Properties predicted by machine learning for possibly hypothetical materials:

According to ML-r²SCAN, the (110) face of SrAg2GeO4 in Ama2 has a surface energy per unit area of 0.72 J/m².
According to ML-r²SCAN, the interface between Ta5As4 and H-terminated diamond(110) has an interfacial energy γ of 0.46 J/m².